ML-r²SCAN predicts that glassy Fe₅₀Si₂₄B₂₆ (remark: a learned potential made the glass) has a mean coordination of 11. ML-r²SCAN predicts that melt-quenched amorphous Zr₆₂Ni₃₂W₆ (remark: a learned potential made the glass) has a mean coordination of 12. ML-r²SCAN predicts that melt-quenched amorphous W₇₄Mo₁₆Li₁₀ (remark: a learned potential made the glass) has a mean coordination of 13. ML-r2SCAN+rVV10 gives glassy C₆₁H₃₀Si₉ (mass density 2.274 g cm⁻³) (remark: a learned potential made the glass; the potential biases the coordination) a mean coordination of 3. ML-r2SCAN+rVV10 predicts that amorphous Ta13Se65S12Nb10 (remark: a learned potential made the glass) has a mean coordination of 3. ML-r2SCAN+rVV10 predicts that glassy Fe₅₁Ge₉S₄₀ (remark: a learned potential made the glass) has a mean coordination of 8. ML-r2SCAN+rVV10 gives glassy B₆₈Si₃₂ (mass density 2.826 g cm⁻³) (remark: a learned potential made the glass; the potential biases the coordination) a mean coordination of 5. ML-r2SCAN+rVV10 predicts that glassy Te₁₆As₁₉S₄₂Se₂₃ (remark: a learned potential made the glass) has a mean coordination of 2.